# Machine-learning estimates for known or invented materials

With ML-r2SCAN, we obtain for MgSi2S5(001) (Cmcm, no. 63) an ionization potential (IP) of 6.52 eV.

Calculations on Ga4RuAg3La2 (P-4m2, no. 115) with ML-r2SCAN yield a ΔHf of -0.42 eV per atom.

Calculations on the Ga4GeO8(20-1) [C2/m]/MgTiO3(0001) [R-3] heterojunction with ML-r²SCAN+rVV10 with HSE06 band edges yield a barrier height for holes going from the film to the substrate of -3.09 eV.

With ML-r2SCAN, we obtain for RhHfGe (P4/mnc, no. 128) a plasma energy of 2.85 eV.

Calculations on Ta3Cs6O2(110) (P1, no. 1) with ML-r2SCAN yield a work function Φ of 1.82 eV.

With ML-r²SCAN+rVV10, we obtain for Rb3PTe3 (P21/m, no. 11) a direction-averaged phonon thermal conductivity of the isotopically pure crystal at 300 K from the Boltzmann transport equation with r2SCAN of 0.34 W/(m·K).

With ML-HSE06, we obtain for a-Se0.59S0.41 (remark: a learned potential made the glass) a predicted energy gap excluding band tails of 2.60 eV.

With ML-r²SCAN+rVV10 with HSE06 band edges, we obtain for a Mo3Ge(110) [Pm-3n] contact to LaRhO3(110) [Pnma] (remark: this method failed a lab check) an electron barrier height of 0.72 eV.

With ML-r2SCAN, we obtain for Sc3In on Ge(001) a γ_int of -1.50 J m-2.

With ML-r²SCAN+rVV10, we obtain for C10H8MnN6O4S2 (P-1, no. 2) (remark: without LO-TO splitting) a highest optical phonon frequency at Γ of 3270 1/cm.

Calculations on Mg2Ni4HfSi(112) (P4/mmm, no. 123) with ML-r2SCAN yield a work function Φ of 4.10 eV.

Calculations on In2PdSr (Cmcm, no. 63) with ML-r²SCAN+rVV10 yield a predicted VBM–CBM gap of 0.00 eV.

Calculations on Rh3PtCo4Fe2Mn6 (Cm, no. 8) with ML-r2SCAN yield a compression modulus of 159 GPa.

With ML-r²SCAN+rVV10 with HSE06 band edges, we obtain for monolayer arsenene on Pd(111) (remark: this method failed a lab check) an electron barrier height of 0.99 eV.

Calculations on Al9V3Sr2 (C2/c, no. 15) with ML-r2SCAN yield a plasma energy of 1.58 eV.

Calculations on AgNi14Fe (Amm2, no. 38) with ML-r2SCAN yield a ΔHf of 0.06 eV per atom.